Estimates from a network trained on simulations for known or invented materials (not calculations)

Within ML-r²SCAN shifted to the HSE06 gap, RbNaHfF6 (space group R-3) is found to have a direct absorption at 589 nm of 0.0 per μm.